Source of all values: a machine-learned model estimating the named method's output, not calculations or measurements. Some random noise has been added.

For Cd(0001) on MoSi2(110) (molybdenum disilicide structure) with F at a dose of 1.3e15 cm^-2 where the two meet (remark: this method has passed no lab check, and failed one on pairs that react), the relaxed separation work (lower of the values for leaving the impurity on the film or on the substrate) at the ML-r2SCAN+rVV10 level of theory is 0.7 J/m².
With ML-HSE06, the trap binding energy (last interstitial only, all species neutral, positive if trapped) for germanium containing an extra Mo atom between lattice sites attached to a single N3V defect is about 2.78 eV.
Next is a pair of adjacent defects in monolayer MoS2 comprising the Mo monovacancy and Bi substituting for S, where ML-HSE06 puts the binding energy (neutral pair relative to its separate neutral parts, positive if bound) at about 2.0 eV.
The value we adopt for the ML-r2SCAN segregation energy (energy change on moving the dopant from inside the semiconductor to its most stable interface site) of a single vanadium interstitial at the interface of CuAl (relaxed from COD 9017528) on SiGe(110) (remark: an idealized interface) is -2.8 eV.
We consider a complex of the V_N defect and the Cu-on-N substitution at nearest-neighbour separation in orthorhombic Si2N2O, for which the ML-HSE06 association energy (energy released on pairing, with all species neutral) is 2.3 eV.
With the ML-r2SCAN functional, the solute segregation energy (energy with the dopant at its preferred interface site less that with it in the semiconductor) for one Cl atom in an interstitial position at the interface that SiGe(001) forms with amorphous Ti0.8B0.2O1.63N0.18 (remark: an idealized interface; a learned potential made the glass) works out to about -3.92 eV.
We report the ML-HSE06 interstitial trapping energy (energy before capture minus energy after, neutral charge states throughout) for the vacancy-dopant cluster As4V in germanium after capturing the Mn interstitial as 2.7 eV.
The ML-HSE06 functional places the pairing energy (isolated neutral defects minus neutral pair, positive if bound) for a single Sn atom replacing Ge paired with substitutional N on the Ge site at nearest-neighbour distance in Ge (Fd-3m) at 0.7 eV.
According to ML-HSE06, the pair dissociation energy (energy needed to split the neutral pair into isolated neutral defects) for the Sc-on-Hf substitution in the first coordination shell of a single Y atom replacing Hf in monoclinic HfO2 equals 0.2 eV.
Based on ML-HSE06, the neutral-pair binding energy (positive when the pair is more stable than its separate neutral parts) for In occupying one C site with an interstitial Pd atom as its nearest neighbour in C (Fd-3m) is estimated at 3.6 eV.
